Surrogate-model predictions for possibly hypothetical materials (not calculations).

When K<sub>4</sub>LaNp<sub>3</sub>O<sub>12</sub> in No. 12 is calculated with ML-r²SCAN+U, the effective hole mass is 17.8 m₀.

We ran ML-r²SCAN with HSE06 band edges on the Hf<sub>3</sub>Rh<sub>5</sub>/AlSb(001) metal-semiconductor junction (remark: this method failed a lab check) and found that its Φ<sub>Bn</sub> is 1.01 eV.

When indium replacing copper in Al<sub>2</sub>Cu<sub>2</sub>SSe<sub>3</sub> in No. 5 is calculated with ML-DFT-HSE06 (remark: further charges may be stable), the trap level E<sub>t</sub> − E<sub>v</sub> (+/0) is 1.47 eV.

We ran ML-r²SCAN+rVV10 on a-ITO (Sn:In = 83:17) (remark: a learned potential made the glass) and found that its density (d) is 6.64 g cm⁻³.